Estimated by a model fitted to DFT

We ran ML-estimated r2SCAN+rVV10 on SrO₂(001)/BaWO₄(001) and found that its work of separation per unit area is 0.5 J/m².
We ran ML-estimated r2SCAN+rVV10 on MgO(100)/cubic CuI(110) and found that its work of separation per unit area is 0.2 J/m².
When V₃S(110)/SrSn(111) is calculated with ML-estimated r2SCAN+rVV10, the work of separation per unit area is 1.3 J/m².
When Ti₃InN(110)/MgRh₂O₄(110) is calculated with ML-estimated r2SCAN+rVV10 (remark: this method failed a lab check: work of separation), the work of separation per unit area is 5.6 J/m².
We ran ML-estimated r2SCAN+rVV10 on TaNi₃(100)/Ni₂B(101) and found that its work of separation per unit area is 4.5 J/m².
We ran ML-estimated r2SCAN+rVV10 on HfSiO₄(110)/V₂O₅(001) and found that its work of separation per unit area is 0.3 J/m².
We ran ML-estimated r2SCAN+rVV10 on KErS₂(0001)/ZnSe(110) and found that its work of separation per unit area is 0.2 J/m².
We ran ML-estimated r2SCAN+rVV10 on Nb₅Ge₃(211)/Tm(10-10) and found that its work of separation per unit area is 3.2 J/m².
We ran ML-estimated r2SCAN+rVV10 on Fm-3m CoSi2(111) on I4/mmm MoSi2(110) and found that its work of separation per unit area is 3 J/m².
We ran ML-estimated r2SCAN+rVV10 on HfO₂(011) (Pbca)/CaNb₂O₄(010) and found that its work of separation per unit area is 2.2 J/m².
We ran ML-estimated r2SCAN+rVV10 on Ti₃AlC(110)/Cu₂GeS₃(010) (remark: this method failed a lab check: work of separation) and found that its work of separation per unit area is 3.8 J/m².
We ran ML-estimated r2SCAN+rVV10 on TaN(10-10) (P-6m2)/MnF₂(101) (remark: this method failed a lab check: work of separation) and found that its work of separation per unit area is 1.1 J/m².
When Rb₂SnCl₆(111)/Sc₂O₂S(0001) is calculated with ML-estimated r2SCAN+rVV10, the work of separation per unit area is 0.3 J/m².
We ran ML-estimated r2SCAN+rVV10 on LaNi₂(100)/LiPb(10-11) and found that its work of separation per unit area is 1.9 J/m².
When YbHg(110)/Co₂B(110) is calculated with ML-estimated r2SCAN+rVV10, the work of separation per unit area is 3.2 J/m².
When YOF(0001)/Dy₂O₂Te(101) is calculated with ML-estimated r2SCAN+rVV10, the work of separation per unit area is 0.6 J/m².
We ran ML-estimated r2SCAN+rVV10 on Tl(0001) on TiC(110) (rock salt structure) (remark: this method has passed no lab check, and failed one on pairs that react) and found that its interface separation energy is 1.8 J/m².
When TiAl(110)/CdBr₂(0001) is calculated with ML-estimated r2SCAN+rVV10 (remark: this method failed a lab check: work of separation), the work of separation per unit area is 0.3 J/m².
We ran ML-estimated r2SCAN+rVV10 on TiSe₂(0001)/Cd(0001) and found that its work of separation per unit area is 0.7 J/m².
When BaPd(010)/Li₂Te(110) is calculated with ML-estimated r2SCAN+rVV10 (remark: this method failed a lab check: work of separation), the work of separation per unit area is 0.5 J/m².
We ran ML-estimated r2SCAN+rVV10 on rhombohedral GeTe(11-20)/ZrCoBi(110) and found that its work of separation per unit area is 1.8 J/m².
When V₃Sb(110)/YGe(010) is calculated with ML-estimated r2SCAN+rVV10, the work of separation per unit area is 3.3 J/m².
We ran ML-estimated r2SCAN+rVV10 on Na(110) deposited on Re-terminated rhenium diboride-structured ReB₂(0001) (remark: this method has passed no lab check, and failed one on pairs that react) and found that its interface separation energy is 1.5 J/m².
When R-3m Ge4As2Te7(0001) on I41/amd CaCrO4(100) is calculated with ML-estimated r2SCAN+rVV10, the work of separation per unit area is 0.3 J/m².